Approximate values: calculated results with some random noise added.

For the E_seg relative to the bulk for the As-on-Si substitution with 4 Co and 2 Si neighbours in the film of the a-Co0.50Si0.50-on-Si contact (site 2, sample 1), the approximate HSE06+SOC value is -0.3 eV.
Turning to substitutional Ga on Si site 1 (1 Ti and 4 Si neighbors) in layer 1 of the a-Ti0.50Si0.50/Si interface (sample 23), the approximate HSE06 (VASP, unrelaxed) E_seg relative to the bulk amounts to about -1.30 eV.
Note that the approximate HSE06+SOC E_seg relative to the bulk for substitutional As on Si site 3 (4 Ti and 2 Si neighbors) in layer 1 of the a-Ti0.50Si0.50/Si interface (sample 7) is about -1.51 eV.
For the E_seg relative to the bulk of P for Si in the film (site 2, with 1 Ti, 2 Ge and 2 Si as neighbours) at a contact of amorphous Ti0.50(Si,Ge)0.50 on Si0.5Ge0.5, sample 15, approximate r2SCAN (VASP, unrelaxed, k points: 4) yields -0.79 eV.
[approximate HSE06+SOC] The E_seg relative to the bulk for Se for Si in the film (site 15, with 5 Ti and 2 Ge as neighbours) at a contact of amorphous Ti0.50(Si,Ge)0.50 on Si0.5Ge0.5, wide sample 9 (remark: the film changed) is about -2.36 eV.
Approximate r2SCAN (VASP, unrelaxed) | the Sn-on-Ge defect in atomic layer 2 (site 2, next to 4 Ge atoms) of the Ge/amorphous Ti0.50Ge0.50 junction, sample 1 | E_seg relative to the bulk | about -0.08 eV
Note on the S_Si impurity at film site 8 in wide sample 9 of the Si/a-Ti0.50Si0.50 interface (local coordination 5 Ti + 3 Si): E_seg relative to the bulk with approximate r2SCAN (VASP, relaxed) is -2.47 eV.
If approximate r2SCAN (VASP, unrelaxed) is used for Se for Si in plane 4 (site 1, with 2 Ge and 2 Si as neighbours) at a contact of amorphous Ti0.50(Si,Ge)0.50 on Si0.5Ge0.5, sample 14, the resulting E_seg relative to the bulk is about -0.2 eV.
For the E_seg relative to the bulk of P_Si at the a-Ti0.50(Si,Ge)0.50/Si0.5Ge0.5 contact (sample 4, plane 1, site 1, neighbors: 2 Ti, 1 Ge, 3 Si), approximate r2SCAN (Ansatz, unrelaxed, cells: 4) yields -0.34 eV.
Approximate HSE06+SOC predicts the E_seg relative to the bulk for B substituting for Ge in the amorphous Ti0.50(Si,Ge)0.50 contact film on Si0.5Ge0.5 (site 5 with 2 Ti, 2 Ge and 2 Si neighbors, wide sample 9) to be about -0.4 eV.
Approximate r2SCAN (Ansatz, on VASP's structure, k points: 4) E_seg relative to the bulk for substitutional As on Si site 2 (1 Co and 4 Si neighbors) in layer 2 of the a-Co0.50Si0.50/Si interface (sample 1): about -0.7 eV.
Evaluating the E_seg relative to the bulk for a substitutional sulfur impurity at the a-Ti0.33(Si,Ge)0.67-on-Si0.5Ge0.5 contact (sample 4, atomic plane 4, Si site 1, first shell of 1 Ge and 3 Si) with approximate HSE06+SOC gives about -0.2 eV.
The E_seg relative to the bulk obtained with approximate HSE06+SOC for the As-on-Si substitution with 2 Ti and 4 Si neighbours in the film of the a-Ti0.50Si0.50-on-Si contact (site 1, sample 6) is -0.4 eV.
The value we adopt for the approximate r2SCAN (VASP, relaxed) E_seg relative to the bulk of substitutional In on Si site 1 (1 Ti and 4 Si neighbors) in layer 2 of the a-Ti0.50Si0.50/Si interface (sample 3) is -1.31 eV.
Question: For As_Si at the a-Ti0.62(Si,Ge)0.38/Si0.5Ge0.5 contact (sample 2, plane 2, site 3, neighbors: 1 Ti, 2 Ge, 2 Si), what is the E_seg relative to the bulk in approximate HSE06+SOC? Answer: -0.9 eV.
With the approximate HSE06+SOC functional, the E_seg relative to the bulk for Sb for Si in plane 1 (site 1, with 3 Ti and 3 Si as neighbours) at a contact of amorphous Ti0.50Si0.50 on Si, sample 11 works out to about -0.97 eV.
Approximate HSE06+SOC E_seg relative to the bulk for As for Si in the film (site 1, with 4 Ti and 3 Ge as neighbours) at a contact of amorphous Ti0.62(Si,Ge)0.38 on Si0.5Ge0.5, sample 3: -1.52 eV.
